Neural-network predictions for real and hypothetical materials (not calculations).

Formula; Space group; Theory; Hole–LO-phonon Fröhlich coupling αh
KNaNdTaO5; P4/nmm; ML-r2SCAN; 6